Machine-learning estimates, not calculations

ML-estimated DFT-HSE06 run on α-quartz SiO2 (P3221), Li on Si's site next to S on O's site finished: pairing energy (Li_Si¹⁺ + S_O¹⁺ → (Li_Si–S_O)²⁺, positive if bound) = 7.17 eV
ML-DFT-HSE06 run on wurtzite GaN (P63mc), Te on N's site next to Y on Ga's site finished: pairing energy (n-type limit, E_F = E_c, positive if bound) = -0.02 eV
ML-predicted DFT-HSE06 run on beta-Ga2O3 (C2/m), calcium–fluorine defect pair (Ca_Ga–F_i) finished: pairing energy (Ca_Ga¹⁻ + F_i⁰ → (Ca_Ga–F_i)¹⁻, positive if bound) = 0.67 eV
ML-DFT-HSE06 run on o-HfO2 (Pca2_1), arsenic–beryllium defect pair (AsO–BeHf) finished: pairing energy (E_F = E_v + E_g/2, positive if bound) = 1 eV
ML-estimated DFT-HSE06 run on 4H-SiC, fluorine–niobium defect pair (FC–NbC) finished: pairing energy (F_C⁰ + Nb_C¹⁻ → (F_C–Nb_C)¹⁻, positive if bound) = 2.09 eV
surrogate DFT-HSE06 run on monoclinic ZrO2 (P21/c), Sc on Zr's site next to a vacancy of Zr finished: pairing energy (Sc_Zr¹⁻ + V_Zr⁰ → (Sc_Zr–V_Zr)¹⁻, positive if bound) = 0.22 eV
ML-estimated DFT-HSE06 run on C (Fd-3m), interstitial H next to interstitial Li finished: pairing energy (p-type limit, E_F = E_v, positive if bound) = -0.36 eV